Calculated results with some random noise added

Compound; Space group; System; Method; Remark; Result
α-Al2O3; -; Al vacancy with the C_Al substitutional defect as its nearest neighbour; approximate HSE06; v_Al can rearrange into a lower defect; stabilization energy of the pair in C_Al(+1) + v_Al(-2) → C_Al–v_Al(-1) 2.31 eV
monoclinic HfO2; -; Sn in place of one Hf atom beside substitutional Al on the Hf sublattice; approximate HSE06; "the host may rearrange around Al_Hf–Sn_Hf(+1); the host may rearrange around Al_Hf(+1)"; complex binding energy with E_F at the host's own trapped hole's level 0.13 eV
w-AlN; -; nearest-neighbour configuration of a single S atom replacing N and N at an interstitial site; approximate HSE06; the host may rearrange around S_N–N_i(+2); +2/+1 ionization level above the VBM 1.33 eV
bixbyite In2O3; -; single Mo atom replacing In and a single C atom replacing O on neighbouring sites; approximate HSE06; a level of C_O–Mo_In may be missing; binding energy of the neutral pair 1.53 eV
Hf0.5Zr0.5O2 in hafnia's polar orthorhombic form, with Hf and Zr in alternate (001) planes; -; nearest-neighbor pair of a V_Zr vacancy and a W_Hf substitution; approximate HSE06; "the host may rearrange around W_Hf–v_Zr(+1); a level of W_Hf–v_Zr may be missing"; E(+1/0) − E_VBM 1.93 eV
4H-SiC; P63mc; P on C's site next to interstitial C; approximate HSE06; P_C–C_i(0) is lower with its parts further apart; transition level above valence band (+1/0) 1.42 eV
rutile SnO2; -; F(O) diffusing via V(O) in the +1 charge state; approximate r2SCAN; "The lowest form has the vacancy as far from the guest as the definition allows, so they may repel, and be kept together only by the definition; In r2SCAN, at the highest saddle, a mostly filled level lies 0.13 eV above the host's conduction edge, so with that method's gap the defect may not hold this charge there"; diffusion barrier (in all three dimensions) 3.02 eV
beta-Ga2O3; C2/m; Li replacing a Ga atom paired with the O vacancy; approximate HSE06; -; binding energy of the pair in charge state -2 1.11 eV
silicon; -; B_Si-In_Si pair; approximate HSE06; -; transition level above valence band (0/-1) 0.73 eV
cubic diamond (C); -; complex of a Sn_C substitution and a C vacancy; approximate HSE06; -; binding energy (positive if they attract) (Sn_C(0) + v_C(+1) → Sn_C–v_C(+1)) 9.92 eV
anatase TiO2; I41/amd; N on O's site next to N on O's site; approximate HSE06; a level of N_O–N_O may be missing; transition level for +4/+2 relative to the VBM 2.01 eV
monoclinic ZrO2; P21/c; Ti-on-Zr substitution with an empty Zr lattice site as its nearest neighbour; approximate HSE06; "the host may rearrange around Ti_Zr–v_Zr(-2); Ti_Zr–v_Zr can rearrange into a lower defect"; transition level for -2/-4 relative to the VBM 2.15 eV
tetragonal SrTiO3; -; strontium vacancy; approximate HSE06; "sensitive to the host's soft mode; the perfect host can distort, which the reference lacks; the host may rearrange around v_Sr(0)"; energy of the 0/-2 transition below the conduction band bottom 3.24 eV
zinc-blende SiGe; -; nearest-neighbor pair of substitutional P on the Ge sublattice and As at a Si site, an ordered alloy; approximate HSE06; As_Si–P_Ge can rearrange into a lower defect; charge-neutral pair binding energy 0.71 eV
zinc-blende AlAs; -; C on As's site next to a vacancy of Al; approximate HSE06; "C_As–v_Al can rearrange into a lower defect; v_Al can rearrange into a lower defect"; binding energy of the pair in charge state -3 -1.16 eV
wurtzite GaN; -; complex of one Mg atom in place of a host Ga atom and Cd occupying one Ga site at nearest-neighbour separation; approximate HSE06; -; binding energy associated with Cd_Ga(0) + Mg_Ga(0) → Cd_Ga–Mg_Ga(0) 0.58 eV